{"compound": "orthorhombic Ag2SrGeSe4", "space_group": "I222", "method": "ML-r²SCAN", "max. longitudinal piezo coefficient e [C/m²]": 0.12}
{"compound": "monoclinic Al2Ba2S5", "space_group": "C2/m", "method": "ML-r²SCAN", "DOS effective mass md* of the conduction band [m₀]": 1.04}
{"compound": "CsLi3NbPb2Se9S3", "space_group": "Pc", "method": "ML-r²SCAN", "r2SCAN band gap without spin-orbit coupling [eV]": 0.55}
{"compound": "Ca3Ga3Ge2", "space_group": "Cmcm", "method": "ML-r²SCAN", "ħω_p (max) [eV]": 3.82}
{"compound": "trigonal InTlYF9", "space_group": "P-31c", "method": "ML-r²SCAN + spin-orbit coupling", "conduction-electron spin splitting [meV]": 0.0}
{"compound": "ScNi4Ru2", "space_group": "I4/mmm", "method": "ML-r²SCAN", "elastic constant C13 [GPa]": 146}
{"compound": "trigonal Mg2SrAs2", "space_group": "P-3m1", "system": "H_{i}, optimal growth conditions for forming the defect", "method": "ML-r²SCAN+rVV10 with HSE06 band edges", "remark": "further charges may be stable", "defect formation energy ΔHD,q (q = -1, EF = EV) [eV]": 2.55}
{"compound": "rhombohedral InMg3Ba4", "space_group": "R-3m", "method": "ML-r²SCAN", "mass density [g/cm3]": 3.73}